| Formula | Symmetry | Case | Functional | Surface energy [J m-2] |
|---|---|---|---|---|
| monoclinic Tl2BeAs4Se8 | #8 | (110) surface plane | ML-r²SCAN+rVV10 | 0.3 |
| monoclinic CaPbZrTiO6 | #4 | (10-1) surface plane | ML-DFT-r2SCAN | 1.0 |
| orthorhombic Ac2O3 | #62 | (100) surface plane | ML-DFT-r2SCAN | 0.7 |
| orthorhombic CdGa2S4 | #70 | (311) surface plane | ML-DFT-r2SCAN | 0.5 |
| orthorhombic SrNb2O6 | #55 | (111) surface plane | ML-r²SCAN+rVV10 | 1.1 |
| cubic Sc2TcOs | #225 | (211) surface plane | ML-DFT-r2SCAN | 1.9 |
| monoclinic CaIn2As2 | #10 | (001) surface plane | ML-r²SCAN+rVV10 | 0.8 |
| orthorhombic LiCa2Ag3Br8 | #62 | (100) surface plane | ML-r²SCAN+rVV10 | 0.3 |